# Neural-network predictions for possibly hypothetical materials (not calculations)

formula, method, remark, valence band offset of the film with respect to the substrate [eV]
"F-43m ZnS(110) on Pm-3m BaSnO3(110), fit 3", ML-r²SCAN+rVV10 with HSE06 band edges, -, 1.93
I41/amd LuVO4(100) on Cmce P(010), ML-r²SCAN+rVV10 with HSE06 band edges, -, -3.97
rock-salt LiH(100)/tetragonal HfO2(100) stack, ML-r²SCAN+rVV10 with HSE06 band edges, -, 1.64
scheelite-type CaZnF4(112)/rhombohedral RbHoO2(10-14) stack, ML-r²SCAN+rVV10 with HSE06 band edges, 4f levels left out, -3.58
"Pnma SrCaGe(100) on F-43m InAs(110), fit 3", ML-r²SCAN+rVV10 with HSE06 band edges, -, 0.40
"tetragonal Bi2OS2(001)/hexagonal MoTe2(0001) stack, lattice match 2", ML-r²SCAN+rVV10 with HSE06 band edges, -, -0.32
cubic Li2S(110)/cubic BaSnO3(100) stack, ML-r²SCAN+rVV10 with HSE06 band edges, -, 1.57
"cubic Rb2SnCl6(110)/cubic Si(100) stack, lattice match 2", ML-r²SCAN+rVV10 with HSE06 band edges, -, -2.99
"Pnma YCrO3(110) on Pmc21 AlInN2(010) [wurtzite (10-10)], fit 3", ML-r²SCAN+rVV10 with HSE06 band edges, -, -0.70
half-Heusler LiZnP(110)/half-Heusler NbFeSb(110) stack, ML-r²SCAN+rVV10 with HSE06 band edges, -, -0.37
c-BN(110)/tetragonal AlInP2(112) [zincblende (110)] stack, ML-r²SCAN+rVV10 with HSE06 band edges, -, -1.92
tetragonal Ba2OTe(001)/hexagonal GaS(0001) stack, ML-r²SCAN+rVV10 with HSE06 band edges, -, 1.49
tetragonal Cu2ZnSnSe4(100)/hexagonal InGaO3(11-20) stack, ML-r²SCAN+rVV10 with HSE06 band edges, -, 2.35
cubic Dy2O3(110)/orthorhombic LaGaO3(100) stack, ML-r²SCAN+rVV10 with HSE06 band edges, 4f levels left out, 0.47
cubic SnTe(100)/tetragonal LuVO4(110) stack, ML-r²SCAN+rVV10 with HSE06 band edges, -, 4.36
SnSe(100) (Pnma)/cubic BAs(111)B stack, ML-r²SCAN+rVV10 with HSE06 band edges, -, -0.64